formula  symmetry  system  functional  remark  result
La₂ScTaO₇  Cmcm, no. 63  -  ML-r2SCAN+rVV10, without spin-orbit coupling, averaged at 300 K, over all directions  -  mean hole mass 2.13 mₑ
rock-salt NdN (100) on a tetragonal BaTiO₃ (100) substrate  -  -  ML-r2SCAN+rVV10 with HSE06 band edges  4f levels left out  valence offset (film less substrate) 1.83 eV
amorphous Sc₀.₆₅Hf₀.₁₈Y₀.₁₇Ox  -  -  ML-r2SCAN  a learned potential made the glass  static dielectric constant 20.2
hexagonal AuSn (101̄0)/rhombohedral NaLuS₂ (0001) interface  -  -  ML-r2SCAN+rVV10  this method failed a lab check  work of separation 0.50 J/m²
LaS on 4H-SiC(000-1)  -  -  ML-r2SCAN with HSE06 band edges  this method failed a lab check  electron barrier 2.75 eV
Sr₃MoO₆  P2₁/c, no. 14  -  ML-r2SCAN  -  mean electron mass 1.18 m_e
CaY2TiO6  Cmcm  -  ML-r2SCAN  -  static permittivity 17.4
Cu₂MgP₂S₆  C2/c, no. 15  -  ML-r2SCAN and r2SCAN+rVV10  -  electronic permittivity 6.12
MgCd₃Te₄  Amm2, no. 38  F replacing Te (F_Te), in the growth that favours it most  ML-r2SCAN+rVV10 with HSE06 band edges  further charges may be stable  formation energy with Fermi level in mid gap 1.84 eV
Ru(0001) on Mo2B(101) (CuAl2 structure)  -  -  ML-r2SCAN+rVV10  this method failed a lab check  work of separation 5.21 J/m²
SnMo₂O₈  Pmn2₁, no. 31  neutral O vacancy (V_O), O-rich  ML-r2SCAN  -  defect formation energy 3.39 eV
Ni (001) coating on Si-terminated Mo₃Si (110)  -  -  ML-r2SCAN+rVV10  this method failed a lab check  work of separation 4.33 J/m²
NaLiCrPO₄  P1, no. 1  -  ML-r2SCAN+rVV10  -  energy of formation -2.27 eV/atom
amorphous hafnium lanthanum yttrium oxynitride (Hf₀.₈₅La₀.₀₈Y₀.₀₇O₁.₁₂₈N₀.₅₃₁)  -  -  ML-r2SCAN  a learned potential made the glass  static dielectric constant 23.0
Rb₂Ge₃P₃  C2/m, no. 12  -  ML-r2SCAN  -  electronic permittivity 6.80
Cu₆GeWS₈  F4̄3m, no. 216  W and Cu on each other's sites, charge: 0  ML-r2SCAN+rVV10  -  energy to exchange two nearby atoms 4.32 eV